Predictions of a model fitted to DFT for possibly hypothetical materials

We ran ML-r2SCAN on Zr7In2SiPb2C7 (P-62m, hexagonal) and found that its interband ε_2 at 0.75 eV is 35.1.

When Hf2AlN (R3m, rhombohedral) is calculated with ML-r2SCAN, the vibrational free energy at 298 K is 11 meV atom⁻¹.

We ran ML-r2SCAN on MgPbO3 (P2/m, monoclinic) and found that its estimated band gap volume deformation potential is -3.12 eV.

When La3GaO6 (Cmc21) is calculated with ML-r2SCAN, the hydrostatic charge coefficient d_h (absolute value) is 0.62 pC/N.